Machine-learning estimates, not calculations

| Formula | Symmetry | System | Functional | Remark | Transition level above valence band (+6/+5) [eV] |
|---|---|---|---|---|---|
| monoclinic HfO2 | P21/c | complex of Cr at an interstitial site and a substitutional W impurity at the Hf site (Cr_i–W_Hf) | estimated HSE06 | shallow levels aren't counted | 0.73 |